# Neural-network predictions for materials that may not exist (not calculations)

Compound & Space group & Case & Theory & Remark & Result \\
\hline
2L-Pb$_{3}$P$_{2}$Se$_{6}$ & - & - & ML-r2SCAN+rVV10 & this method failed a lab check & separation energy per unit area 0.299 J/m2 \\
SrAl$_{2}$ZnCu$_{4}$Ag$_{2}$ & P$\bar{4}$ & - & ML-r2SCAN & - & modulus of rigidity 28.6 GPa \\
amorphous Zn46Si41Ca8Nb5 oxide & - & - & ML-r2SCAN+rVV10 & a learned potential made the glass & energy of formation from the elements -2.48 eV per atom \\
KRb2CoMoF9 & C2/m, No. 12 & absolute temperature 300 K & ML-r2SCAN+U & - & k$_{L}$ (no isotope scattering) 0.89 W/m-K \\
V$_{2}$PdRhAu$_{2}$ & C2/m & (001) facet & ML-r2SCAN & - & vacuum work function 4.72 eV \\
K$_{3}$GdV$_{2}$S$_{8}$ & P2$_{1}$/m & (001) facet, from the bulk band edges & ML-r2SCAN & - & VBM depth below vacuum 5.12 eV \\
Nb (110) deposited on MgB$_{2}$ (10$\bar{1}$1) (aluminium diboride type) & - & - & ML-r2SCAN+rVV10 & this method failed a lab check & interface separation energy 3.61 J/m2 \\
BaCaTi$_{2}$N$_{4}$ & P4mm & at T = 300 K & ML-r2SCAN & - & k$_{L}$ (no isotope scattering) 6.4 W/m-K \\
amorphous aluminum lithium oxide (Li/(Al+Li) = 0.34) & - & - & ML-r2SCAN & a learned potential made the glass & DC dielectric constant 7.9 \\
RaCN$_{2}$ & I4/mcm & (112) facet, from the bulk band edges & ML-r2SCAN & - & VBM depth below vacuum 3.76 eV \\
In0.125Al0.4375Ga0.4375N/Al0.0625Ga0.9375N on In0.0625Ga0.9375N(0001) & - & - & ML-HSE06 + SOC & this method failed a lab check & valence-band offset (In$_{0.125}$Al$_{0.4375}$Ga$_{0.4375}$N minus Al$_{0.0625}$Ga$_{0.9375}$N) -0.12 eV \\
InAl$_{4}$P$_{4}$As & R3m & - & ML-r2SCAN+rVV10 & - & estimated bandgap 1.56 eV \\
K$_{2}$LiLuSb$_{2}$ & Ibam & (130) facet, from the bulk band edges & ML-r2SCAN+rVV10 & - & VBM depth below vacuum 3.31 eV \\
MnH15C8N2Cl4 & P422 & - & ML-r2SCAN+rVV10 & - & hole effective mass 12.8 mₑ \\
Nd$_{3}$Gd$_{4}$S$_{6}$N$_{3}$ & C2/m & - & ML-HSE06 & 4f levels left out & estimated bandgap 1.98 eV \\
monolayer HfSe2 on TaN(100) & - & - & ML-r2SCAN+rVV10 & - & unrelaxed W$_{sep}$ 1.52 J/m2 \\
CuAuZn$_{4}$ & C2/m & - & ML-r2SCAN & - & estimated bandgap 0.00 eV \\
bcc W & - & single gallium impurity atom & ML-r2SCAN & - & heat of solution ΔH$_{sol}$ from the pure element 0.75 eV \\
amorphous tellurium magnesium oxynitride (Mg/(Te+Mg) = 0.47, N/(N+O) = 0.4) & - & - & ML-r2SCAN & a learned potential made the glass & form. energy -1.42 eV per atom \\
Ce$_{3}$Y$_{5}$Ta$_{4}$N$_{9}$ & R$\bar{3}$ & neutral missing N atom (v$_{\mathrm{N}}$), N-rich chemical potentials & ML-r2SCAN & - & E$_{form}$ 3.99 eV \\
NaLi$_{7}$YHf$_{32}$Al$_{7}$Si$_{32}$ & P1 & - & ML-r2SCAN & - & E$_{f}$ -0.64 eV per atom \\
a-B-N-H (16 at.% N and 11 at.% H, balance B, mass density 2.469 g cm⁻³) & - & - & ML-r2SCAN+rVV10 & a learned potential made the glass & elastic modulus 358 GPa \\
Pd$_{4}$AgBi & C2/m & Pd vacancy (v$_{\mathrm{Pd}}$) diffusion, path: the easiest & ML-r2SCAN on a learned potential's paths & - & migration energy 0.71 eV \\
RbCu$_{2}$VS$_{4}$ & Ama2 & Li interstitial (Li$_{\mathrm{i}}$) & ML-HSE06 & further charges may be stable & (1+/0) charge transition level above the VBM 1.32 eV \\
LaS on Ge(110) & - & - & ML-r2SCAN with HSE06 band edges & this method failed a lab check & n-type Schottky barrier 0.74 eV \\
SrAl$_{3}$Ge$_{2}$ & R$\bar{3}$m & - & ML-r2SCAN & - & E$_{f}$ -0.24 eV per atom \\
amorphous Se57Zr43 oxide & - & - & ML-r2SCAN & a learned potential made the glass & DC dielectric constant 12.2 \\
PrRh2SbN & Cmcm, no. 63 & - & ML-r2SCAN & - & modulus of rigidity 56 GPa \\
SrSe$_{3}$ & Aea2 & N replacing Se (N$_{\mathrm{Se}}$) & ML-HSE06 & further charges may be stable & (0/1−) charge transition level above the VBM 0.77 eV \\
Fe$_{2}$Co$_{4}$ZnGa & P4/mmm & - & ML-r2SCAN & - & K$_{0}$ 189 GPa \\
Sr$_{21}$Mg$_{3}$Al$_{2}$O$_{27}$ & P1 & - & ML-HSE06 & - & estimated bandgap 4.49 eV \\
In$_{5}$Ag$_{3}$Te$_{3}$Se$_{3}$S$_{3}$ & I2$_{1}$2$_{1}$2$_{1}$ & - & ML-HSE06 & - & estimated bandgap 1.06 eV \\